# Properties predicted by machine learning

BaSb6O16 (Amm2), (010) surface, from the bulk band edges; ML-HSE06; valence band maximum below the vacuum level 8.77 eV
monoclinic CaAlCrO₄(2 0 1̄) slab (P2₁/m); ML-r²SCAN+rVV10; E_surf 1.39 J m⁻²
orthorhombic Ti₂VBiN (Cmcm); ML-r²SCAN; bulk modulus B 113 GPa
AgSbO3/Ba0.5Sr0.5Zr0.25Hf0.75O3 on NaTaO3(001); an ML model of a dielectric-dependent hybrid + SOC (remark: this method failed a lab check); conduction band discontinuity ΔEc (positive if higher in Ba₀.₅Sr₀.₅Zr₀.₂₅Hf₀.₇₅O₃) 3.80 eV
Ti alloyed with In (T = 750 K); ML-r²SCAN; Gibbs free energy of grain boundary segregation -0.23 eV
tetragonal ZnB₂Se₄(1 0 2) slab (I4̄2m); ML-r²SCAN+rVV10; E_surf 0.41 J m⁻²
monoclinic K₂Ti₃Sn₂O₁₁ (C2/m); ML-r²SCAN+U; modulus of elasticity in shear 38.8 GPa
stannite-type Ag₂ZnSnS₄, point defect Zn_Sn; ML-HSE06 (remark: further charges may be stable); acceptor ionization energy (0/-) 0.34 eV
monoclinic Mo₉O₂₃F₈ (P2₁/c); ML-r²SCAN+U and HSE06; static εr 14.7
a-Mg₂₁.₃Si₁₄.₂La₈.₉O₄₁.₂N₁₄.₅; ML-r²SCAN (remark: a learned potential made the glass); predicted band gap (tail states included) 2.99 eV
cubic Hg₂GeO₄ (Fd3̄m); ML-r²SCAN; direction-averaged coefficient of linear thermal expansion (CLTE) at 300 K 8.0 ×10⁻⁶ K⁻¹
cubic Sr₄NaFe₃O₁₂ (Im3̄m), point defect V_O (q = 0), O-rich; ML-r²SCAN; energy of formation -0.02 eV